Estimated by a model fitted to DFT

cubic CuI(110) deposited on As2Se3(010) by ML-estimated r²SCAN+rVV10 -> work of separation (WoS) 0.33 J/m²
P4/mbm YB4(001) on P-421m BaS3(001) by ML-estimated r²SCAN+rVV10 (remark: this method failed a lab check: work of separation) -> work of separation (WoS) 3.15 J/m²
Mo(110) deposited on CdSnAs2(110) by ML-estimated r²SCAN+rVV10 (remark: this method failed a lab check: work of separation) -> work of separation (WoS) 2.62 J/m²
HfMo2(110) deposited on Cd(0001) by ML-estimated r²SCAN+rVV10 -> work of separation (WoS) 2.69 J/m²
tetragonal ZrO2(100) deposited on Sb2Te3(0001) by ML-estimated r²SCAN+rVV10 -> work of separation (WoS) 0.48 J/m²
SnO2-terminated BaSnO3(001) (cubic perovskite structure)/Pd(111) interface by ML-estimated r²SCAN+rVV10 (remark: this method failed a lab check: a work of adhesion's change between two substrates) -> interfacial cleavage energy 1.87 J/m²
Pt(111) deposited on V3Si(110) by ML-estimated r²SCAN+rVV10 -> work of separation (WoS) 6.06 J/m²
W2B(211) deposited on AlInP2(001) [zincblende (100)] by ML-estimated r²SCAN+rVV10 (remark: this method failed a lab check: work of separation) -> work of separation (WoS) 2.34 J/m²
Hf3Al3C5(0001) deposited on WN(10-10) by ML-estimated r²SCAN+rVV10 -> work of separation (WoS) 3.24 J/m²
TiSe2(0001) deposited on Ta(100) by ML-estimated r²SCAN+rVV10 -> work of separation (WoS) 2.41 J/m²
CaO(100) deposited on RuSi(100) by ML-estimated r²SCAN+rVV10 -> work of separation (WoS) 1.49 J/m²
MgCu2(111) deposited on CaZnF4(101) by ML-estimated r²SCAN+rVV10 (remark: this method failed a lab check: work of separation) -> work of separation (WoS) 1.91 J/m²
TiIr3(110) deposited on CuGaSe2(110) by ML-estimated r²SCAN+rVV10 (remark: this method failed a lab check: work of separation) -> work of separation (WoS) 2.71 J/m²
Nb3Si2(100) deposited on Th(110) by ML-estimated r²SCAN+rVV10 -> work of separation (WoS) 3.18 J/m²
I4/mcm Hf2Si(211) on Fm-3m Ir(111) by ML-estimated r²SCAN+rVV10 -> work of separation (WoS) 5.37 J/m²
Fm-3m ZrN(100) on Cmcm InI(010) by ML-estimated r²SCAN+rVV10 (remark: this method failed a lab check: work of separation) -> work of separation (WoS) 0.76 J/m²